Estimates for ideal, clean interfaces

## WB$_{2}$(0001) deposited on CuBr(111)A
ML-estimated r2SCAN+rVV10 results
remark: this method failed a lab check: work of separation
interface separation energy: 1.9 J m-2

## PdCoO$_{2}$(01$\bar{1}$2) deposited on ZnGeP$_{2}$(101)
ML-estimated r2SCAN+rVV10 results
remark: this method failed a lab check: work of separation
interface separation energy: 1.32 J m-2

## CuAl$_{2}$(110) deposited on Bi$_{3}$Se$_{4}$(0001)
ML-estimated r2SCAN+rVV10 results
interface separation energy: 1.33 J m-2

## CrB$_{4}$(101) deposited on NdB$_{3}$O$_{6}$(10$\bar{1}$)
ML-estimated r2SCAN+rVV10 results
remark: this method failed a lab check: work of separation
interface separation energy: 0.91 J m-2

## K$_{3}$As(10$\bar{1}$1) deposited on MgO(100)
ML-estimated r2SCAN+rVV10 results
interface separation energy: 0.26 J m-2

## HoRh(100) deposited on B$_{6}$O(01$\bar{1}$2)
ML-estimated r2SCAN+rVV10 results
remark: this method failed a lab check: work of separation
interface separation energy: 3.68 J m-2

## NdCd(111) deposited on YH$_{2}$(111)
ML-estimated r2SCAN+rVV10 results
interface separation energy: 1.36 J m-2

## TaO$_{2}$(100) deposited on SrCaSn(001)
ML-estimated r2SCAN+rVV10 results
remark: this method failed a lab check: work of separation
interface separation energy: 1.06 J m-2

## bcc W(111) deposited on Ti$_{6}$Ge$_{5}$(011)
ML-estimated r2SCAN+rVV10 results
interface separation energy: 4.42 J m-2

## CoSi$_{2}$(110) deposited on RuAl(110)
ML-estimated r2SCAN+rVV10 results
interface separation energy: 4.46 J m-2

## MgI$_{2}$(0001) deposited on RuGa$_{2}$(010)
ML-estimated r2SCAN+rVV10 results
interface separation energy: 0.29 J m-2

## P-3m1 Ge2As2Te5(0001) on Pnma YScO3(110)
ML-estimated r2SCAN+rVV10 results
interface separation energy: 0.39 J m-2

## film of Al(111) on SrO-terminated cubic perovskite-structured SrTiO$_{3}$(001)
ML-estimated r2SCAN+rVV10 results
remark: this method failed a lab check: a work of adhesion's change between two substrates
work of interfacial separation per unit area: 1.13 J m-2

## AgMg(110) on TiO2(001) (anatase structure)
ML-estimated r2SCAN+rVV10 results
remark: this method failed a lab check: a work of adhesion's change between two substrates
work of interfacial separation per unit area: 1.34 J m-2

## NbB(001) deposited on WB(001)
ML-estimated r2SCAN+rVV10 results
interface separation energy: 4.4 J m-2

## Au(111) deposited on SiO$_{2}$(001) [I$\bar{4}$2d]
ML-estimated r2SCAN+rVV10 results
remark: this method failed a lab check: work of separation
interface separation energy: 0.97 J m-2

## ThRh$_{3}$(111) deposited on Cu(110)
ML-estimated r2SCAN+rVV10 results
interface separation energy: 3.45 J m-2

## GeSe(100) deposited on MgSe(100)
ML-estimated r2SCAN+rVV10 results
interface separation energy: 0.35 J m-2

## Mo$_{3}$Ga(100) deposited on PdSi(101)
ML-estimated r2SCAN+rVV10 results
interface separation energy: 3.87 J m-2

## I4/mmm Y2BiO2(001) on I4/mmm Pt2Si(100)
ML-estimated r2SCAN+rVV10 results
interface separation energy: 3 J m-2

## film of K(110) on N-terminated TaN(11$\bar{2}$1) (ε-TaN type)
ML-estimated r2SCAN+rVV10 results
remark: this method has passed no lab check, and failed one on pairs that react
work of interfacial separation per unit area: 1.33 J m-2

## Ti$_{3}$Al(10$\bar{1}$0) deposited on MoB$_{2}$(10$\bar{1}$1)
ML-estimated r2SCAN+rVV10 results
interface separation energy: 5.54 J m-2

## LaSb(100) deposited on AuZn(110)
ML-estimated r2SCAN+rVV10 results
interface separation energy: 1.35 J m-2

## Mo$_{2}$N(001) deposited on AuZn(100)
ML-estimated r2SCAN+rVV10 results
interface separation energy: 2.64 J m-2

## SiC$_{2}$N$_{4}$(110) deposited on PbTe(110)
ML-estimated r2SCAN+rVV10 results
interface separation energy: 0.37 J m-2

## Ca$_{3}$PN(100) deposited on PbBr$_{2}$(100)
ML-estimated r2SCAN+rVV10 results
interface separation energy: 1.55 J m-2

## Ba$_{4}$Sb$_{2}$O(001) deposited on AlGaN$_{2}$(100) [wurtzite (11-20)]
ML-estimated r2SCAN+rVV10 results
interface separation energy: 1.06 J m-2

## YMg(111) deposited on Cr$_{3}$C(010)
ML-estimated r2SCAN+rVV10 results
interface separation energy: 3.51 J m-2

## film of Pt(111) on M′-fergusonite-structured YTaO$_{4}$(010)
ML-estimated r2SCAN+rVV10 results
remark: this method failed a lab check: a work of adhesion's change between two substrates
work of interfacial separation per unit area: 0.87 J m-2

## CaI$_{2}$(0001) deposited on K$_{2}$SO$_{4}$(001)
ML-estimated r2SCAN+rVV10 results
interface separation energy: 0.15 J m-2

## Ti$_{2}$AlN(0001) deposited on PtCoO$_{2}$(0001)
ML-estimated r2SCAN+rVV10 results
interface separation energy: 7.97 J m-2

## Tl(0001) deposited on UO$_{2}$F$_{2}$(0001)
ML-estimated r2SCAN+rVV10 results
remark: this method failed a lab check: work of separation
interface separation energy: 0.45 J m-2